{"compound": "monoclinic AgFeMoSiVZn", "space_group": "Pm", "method": "ML-r2SCAN", "Fermi-level spin polarization magnitude [%]": 0.3}